Compound  Space group  Case  Theory  Result
monoclinic CaAu<sub>2</sub>Sn<sub>3</sub> (2 0 1)  C2/m, monoclinic  -  an ML model of the study of adsorption in HSE06+D4 (starting from r²SCAN's structures)  adsorption energy of O by HSE06+D4 -0.17 eV
cubic Re<sub>4</sub>Ta<sub>5</sub>S<sub>4</sub> (1 0 0)  F-43m, cubic  -  ML-RPBE  adsorption energy of H by RPBE -0.56 eV
tetragonal Zr<sub>9</sub>Co<sub>2</sub>P<sub>4</sub> (1 0 1)  P4/mbm, tetragonal  -  ML-RPBE  adsorption energy of N by RPBE -2.40 eV
tetragonal Mg<sub>2</sub>ZrPt<sub>3</sub> (1 0 3)  P4/mmm, tetragonal  -  an ML model of the study of adsorption in HSE06+D4 (starting from r²SCAN's structures)  adsorption energy of F by HSE06+D4 -2.25 eV
cubic Sr<sub>3</sub>AgO<sub>4</sub> (1 1 0)  Pm-3m, cubic  -  ML-RPBE  adsorption energy of OH by RPBE 0.52 eV
Hf3ZrC2  R-3m  (0001) surface  ML-RPBE  adsorption energy of OH by RPBE -2.58 eV
cubic Nb<sub>3</sub>Se<sub>4</sub> (1 1 1)  Fd-3m, cubic  -  ML-RPBE  adsorption energy of OH by RPBE -1.26 eV
orthorhombic Bi<sub>3</sub>Te (1 1 1)  Pmmm, orthorhombic  -  an ML model of the study of adsorption in HSE06+D4 (starting from r²SCAN's structures)  adsorption energy of NH3 by HSE06+D4 -0.48 eV
orthorhombic AgScS<sub>2</sub> (6 1 0)  Pnma, orthorhombic  -  an ML model of the study of adsorption in HSE06+D4 (starting from r²SCAN's structures)  adsorption energy of O by HSE06+D4 1.28 eV
trigonal Nb<sub>4</sub>Ga<sub>2</sub>CN (01-12)  P-3m1, trigonal  -  ML-RPBE  adsorption energy of H by RPBE -0.50 eV
CdSbP  Pm  (20-1) surface  ML-RPBE  adsorption energy of H by RPBE 0.10 eV
InVO4  C2/m  (001) surface  an ML model of the study of adsorption in HSE06+D4 (starting from r²SCAN's structures)  adsorption energy of H2O by HSE06+D4 -0.80 eV
orthorhombic Sc<sub>3</sub>SiB<sub>6</sub> (1 0 1)  Imma, orthorhombic  -  ML-r²SCAN  adsorption energy of S by r2SCAN -2.97 eV
G-phase Zr<sub>6</sub>Ni<sub>16</sub>Ge<sub>7</sub> (1 1 0)  -  -  ML-RPBE  adsorption energy of CO by RPBE -2.16 eV
tetragonal Cr<sub>3</sub>Ni (0 0 1)  P4/mmm, tetragonal  -  ML-r²SCAN  adsorption energy of OH by r2SCAN -1.00 eV
Zr6CoSe2  P-62m  (10-10) surface  ML-r²SCAN  adsorption energy of F by r2SCAN -3.09 eV
orthorhombic Ba<sub>4</sub>Cu<sub>3</sub>In (1 2 0)  Pmm2, orthorhombic  -  ML-RPBE  adsorption energy of N by RPBE -0.31 eV
tetragonal ZrNi<sub>2</sub>P<sub>2</sub> (1 1 2)  P4/nmm, tetragonal  -  ML-RPBE  adsorption energy of O by RPBE -0.41 eV
hexagonal SrIn<sub>2</sub>P<sub>2</sub> (10-10)  P6<sub>3</sub>/mmc, hexagonal  -  ML-r²SCAN  adsorption energy of N by r2SCAN 1.11 eV
hexagonal NaGa<sub>4</sub>Al<sub>7</sub>O<sub>16</sub> (0001)  P6<sub>3</sub>/mmc, hexagonal  -  an ML model of the study of adsorption in HSE06 (starting from r²SCAN+rVV10's structures)  adsorption energy of CO by HSE06 -0.34 eV
tetragonal Ca<sub>5</sub>Au<sub>4</sub>Ga (1 0 2)  P4/mmm, tetragonal  -  ML-RPBE  adsorption energy of O by RPBE -1.39 eV
tetragonal Sm<sub>2</sub>Cu<sub>3</sub>Ga<sub>5</sub> (1 1 1)  P-4m2, tetragonal  -  an ML model of the study of adsorption in HSE06+D4 (starting from r²SCAN's structures)  adsorption energy of S by HSE06+D4 -2.04 eV
Ba2Mo5O9  P4/mmm  (001) surface  ML-RPBE  adsorption energy of H by RPBE 0.01 eV
triclinic Hg<sub>5</sub>Se<sub>5</sub>S<sub>6</sub>O<sub>4</sub> (1 0 -1)  P-1, triclinic  -  ML-RPBE  adsorption energy of N by RPBE 1.87 eV
orthorhombic HfBa<sub>2</sub>C<sub>2</sub> (0 1 1)  Immm, orthorhombic  -  an ML model of the study of adsorption in HSE06 (starting from r²SCAN's structures)  adsorption energy of O by HSE06 -1.62 eV
tetragonal Ca<sub>2</sub>PtSn (1 1 0)  P4/mmm, tetragonal  -  ML-BEEF-vdW, on RPBE's structures  adsorption energy of CO by BEEF-vdW -1.00 eV
Mn2TiO4  Fd-3m  (100) surface  ML-r²SCAN  adsorption energy of H2O by r2SCAN -1.00 eV
CaZnAsF  P4/nmm  (102) surface  ML-RPBE  adsorption energy of OH by RPBE 0.07 eV
rhombohedral Cs<sub>3</sub>K<sub>2</sub>Co<sub>5</sub>O<sub>10</sub> (11-20)  R3m, rhombohedral  -  ML-RPBE  adsorption energy of H by RPBE -0.88 eV
Rb2NiZn6  P321  (10-10) surface  ML-RPBE  adsorption energy of N by RPBE 0.56 eV
orthorhombic Zr<sub>8</sub>Al<sub>2</sub>Ge<sub>2</sub>Te<sub>3</sub>O<sub>16</sub> (0 1 0)  Cmmm, orthorhombic  -  ML-RPBE  adsorption energy of OH by RPBE -0.05 eV
cubic Fe<sub>2</sub>CrAl (1 1 0)  Fm-3m, cubic  -  ML-r²SCAN  adsorption energy of O by r2SCAN -1.48 eV